{"formula": "Mg4CdHgSe2S4", "sg": "C2/m", "xc": "ML-r²SCAN+rVV10", "r2SCAN-BTE orientationally averaged lattice thermal conductivity at 300 K in the isotopically pure limit [W/m-K]": 2.01}
{"formula": "barium nickel antimonide BaNi2Sb2", "sg": "P2_1/m", "xc": "ML-r²SCAN", "unscreened plasma frequency [eV]": 3.65}
{"formula": "Ga0.1875Al0.8125As/AlAs0.25P0.5Sb0.25 heterostructure on a (001) In0.125Ga0.875As substrate", "xc": "ML-HSE06+SOC", "remark": "this method failed a lab check", "CBO (second layer relative to the first layer) [eV]": -0.24}
{"formula": "barium iridium phosphide BaIrP", "sg": "P2_13", "case": "(201) surface", "xc": "ML-r²SCAN+rVV10", "surface energy [J m-2]": 1.20}
{"formula": "ZrRh intermetallic", "sg": "P-6m2", "case": "(11-20) surface", "xc": "ML-RPBE", "Ead of O using RPBE [eV]": -2.17}
{"formula": "La2SeSF2", "sg": "P4mm", "xc": "ML-r²SCAN", "remark": "without LO-TO splitting", "ω_max(Γ) [cm^-1]": 316}
{"formula": "Mg15ZrMoIr3Au12", "sg": "P6_3/mmc", "xc": "ML-r²SCAN", "E_form [eV per atom]": -0.51}
{"formula": "TiFePb2O8", "sg": "C2/m", "xc": "ML-r²SCAN", "CBM effective mass [m0]": 0.94}
{"formula": "amorphous Ga6Ge10S26Te58", "xc": "an ML model of a learned potential", "dens. [g cm⁻³]": 4.78}
{"formula": "nickel aluminate", "sg": "Imma", "case": "(101) surface, from the bulk band edges", "xc": "ML-HSE", "ionization potential [eV]": 5.36}
{"formula": "SiC", "sg": "R3m", "case": "Zn on Si's site", "xc": "ML-HSE", "remark": "further charges may be stable", "(0/+1) level relative to the valence band maximum [eV]": 0.26}
{"formula": "Ta on Ga2AsP(110)", "xc": "ML-r²SCAN", "specific interfacial energy [J m-2]": 0.13}